Pb2(BO3)I (space group P321, No. 150) was studied in ML-r2SCAN shifted to the HSE06 gap, where its refractive index at 589 nm (across c) equals 2.18.

Within ML-r2SCAN shifted to the HSE06 gap + SOC, Y2Te3 (space group P-31c, No. 163) is found to have a refractive index at 589 nm (across c) of 3.61.

Within ML-r2SCAN shifted to the HSE06 gap, NaCuAl2S4 (space group I-4, No. 82) is found to have a refractive index at 589 nm (across c) of 2.21.

ZnSeO4 (space group I-4) was studied in ML-r2SCAN shifted to the HSE06 gap, where its refractive index at 589 nm (across c) equals 1.62.

Within ML-r2SCAN shifted to the HSE06 gap, Bi2Pb3(PO4)6 (space group R3, No. 146) is found to have a refractive index at 589 nm (across c) of 1.89.

Within ML-r2SCAN shifted to the HSE06 gap, ScAgS2 (space group P3m1) is found to have a refractive index at 589 nm (across c) of 2.84.

K3YU2O9 (space group P-3m1) was studied in ML-r2SCAN shifted to the HSE06 gap, where its refractive index at 589 nm (across c) equals 2.03.

Within ML-r2SCAN+rVV10 shifted to the HSE06 gap, BaSe2Te (space group P-42_1m, No. 113) is found to have a refractive index at 589 nm (across c) of 3.66.

Li2MgHfF8 (space group I-4, No. 82) was studied in ML-r2SCAN shifted to the HSE06 gap, where its refractive index at 589 nm (across c) equals 1.48.

SiTeS (space group P3_221, No. 154) was studied in ML-r2SCAN+rVV10 shifted to the HSE06 gap, where its refractive index at 589 nm (across c) equals 2.74.

Within ML-r2SCAN shifted to the HSE06 gap + SOC, CsK2LaBr6 (space group R3, No. 146) is found to have a refractive index at 589 nm (across c) of 1.65.

Cd4Nb2O9 (space group P-3c1, No. 165) was studied in ML-r2SCAN+U shifted to the HSE06 gap, where its refractive index at 589 nm (across c) equals 2.20.

Within ML-r2SCAN shifted to the HSE06 gap, Pr2AlO3N (space group I-42m, No. 121) is found to have a refractive index at 589 nm (across c) of 2.35.

CaSrW2O8 (space group I-4m2, No. 119) was studied in ML-r2SCAN shifted to the HSE06 gap, where its refractive index at 589 nm (across c) equals 1.82.

Within ML-r2SCAN+U shifted to the HSE06 gap, NiPdO3 (space group R-3, No. 148) is found to have a refractive index at 589 nm (across c) of 3.13.

Within ML-r2SCAN+rVV10 shifted to the HSE06 gap, Na4CaP2 (space group R-3m, No. 166) is found to have a refractive index at 589 nm (across c) of 3.00.

K3MgIn3Cl8 (space group R-3m) was studied in ML-r2SCAN+rVV10 shifted to the HSE06 gap, where its refractive index at 589 nm (across c) equals 1.86.

Within ML-r2SCAN+rVV10 shifted to the HSE06 gap, Cs2SBr4Cl2 (space group I4/mmm, No. 139) is found to have a refractive index at 589 nm (across c) of 2.57.

Mg2Ga4Sb8Se (space group I-4, No. 82) was studied in ML-r2SCAN+rVV10 shifted to the HSE06 gap, where its refractive index at 589 nm (across c) equals 4.61.

PbTiReO6 (space group P-31c, No. 163) was studied in ML-r2SCAN+U shifted to the HSE06 gap, where its refractive index at 589 nm (across c) equals 2.76.

CaBiO2H (space group P4/nmm) was studied in ML-r2SCAN shifted to the HSE06 gap + SOC, where its refractive index at 589 nm (across c) equals 2.97.

Rb2LiP (space group P6_3/mmc, No. 194) was studied in ML-r2SCAN shifted to the HSE06 gap, where its refractive index at 589 nm (across c) equals 2.88.

Pb4Fe3O8I (space group P4/mmm, No. 123) was studied in ML-r2SCAN+U shifted to the HSE06 gap, where its refractive index at 589 nm (across c) equals 2.70.

K2CaF2Cl2 (space group I4/mmm, No. 139) was studied in ML-r2SCAN shifted to the HSE06 gap + SOC, where its refractive index at 589 nm (across c) equals 1.53.

Ba3P2S8 (space group P-3m1, No. 164) was studied in ML-r2SCAN+rVV10 shifted to the HSE06 gap, where its refractive index at 589 nm (across c) equals 2.34.

Within ML-r2SCAN+U shifted to the HSE06 gap, Cu2Ti3V(PO4)6 (space group R3) is found to have a refractive index at 589 nm (across c) of 1.82.

Within ML-r2SCAN shifted to the HSE06 gap, Y3NiAlS7 (space group P6_3, No. 173) is found to have a refractive index at 589 nm (across c) of 2.58.

Within ML-r2SCAN shifted to the HSE06 gap, LiNd2AgO2S2 (space group P-4m2, No. 115) is found to have a refractive index at 589 nm (across c) of 2.43.

Within ML-r2SCAN shifted to the HSE06 gap, LiY2AgO2Se2 (space group P-4m2, No. 115) is found to have a refractive index at 589 nm (across c) of 2.57.

C17H12Y12N12 (space group I-4, No. 82) was studied in ML-r2SCAN+rVV10 shifted to the HSE06 gap, where its refractive index at 589 nm (across c) equals 2.59.

CdRb2C2Cl6 (space group P-3, No. 147) was studied in ML-r2SCAN+U+rVV10 shifted to the HSE06 gap, where its refractive index at 589 nm (across c) equals 1.80.

Ca2EuB6O12 (space group R-3) was studied in ML-r2SCAN shifted to the HSE06 gap, where its refractive index at 589 nm (across c) equals 1.68.